ML estimates for materials that may not exist (not first-principles results):

O5Ru2Zn (space group #15), (021) facet by ML-DFT-r2SCAN → workfunction 5.36 eV